Surrogate-model predictions

- alpha-quartz SiO2 in P3221, fluorine replacing an oxygen atom next to a Na_i interstitial: ML-HSE06 binding energy of the neutral pair 4.2 eV